These calculated values have been blurred a little, so none is exact

| formula | space group | case | theory | remark | result |
|---|---|---|---|---|---|
| monoclinic ZrO2 | P21/c | Ca on Zr's site next to Mg on Zr's site | approximate HSE06 | - | binding energy E<sub>b</sub> (energy released on pairing) for Fermi energy at mid-gap -0.6 eV |
| InGaZnO<sub>4</sub> | P2/m | fluorine interstitial paired with a fluorine dopant on an oxygen site, an ordered alloy | approximate HSE06 | F_i can rearrange into a lower defect | binding energy E<sub>b</sub> (energy released on pairing) for neutral pair from neutral constituents 2.7 eV |
| ZnTe | F-43m | diffusion of interstitial molybdenum, zinc-blende, neutral | approximate HSE06 | The search reached its limit of time before it had tried every likely hop, so a lower path is likelier than usual; At the highest saddle the closed shell isn't the lowest electronic state; If the spin changes on the way, to 4 unpaired electrons, the barrier in r2SCAN could be as low as 0.58 eV; If the spin changes on the way, to 4 unpaired electrons, the barrier in HSE06 could be as low as 0.59 eV; If the spin changes on the way, to 2 unpaired electrons, the barrier in r2SCAN in the smaller cell could be as low as 1.16 eV | E<sub>mig</sub> for 3D diffusion 1.89 eV |
| La<sub>2</sub>O<sub>3</sub> | P-3m1 | migration of the In<sub>La</sub>–v<sub>La</sub> pair, hexagonal, -3 charge state | approximate r2SCAN | - | E<sub>m</sub> in the (0 0 1) plane 1.16 eV |